Estimates, from a fitted model

# ML-estimated electron effective mass [m₀]; ML-estimated melting point [K]; ML-estimated heat of formation [eV/atom]
LuZn₂GaO₅ 0.321 2010 -2.51
WS₁.₃Se₀.₇ 0.52 1620 -0.82
MnI 1.71 1034 -0.51
Zn₀.₉La₀.₁SnO₃ [Pnma] 0.273 1827 -1.98
MoSe₀.₀₆S₁.₉₄ 0.69 1551 -0.98
Na₅AlSe₄ 0.283 1159 -1.28
Na3LaCl3Br3 19.1 819 -2.19
NaBa₀.₀₅Sr₀.₉₅Sb 0.317 1334 -0.92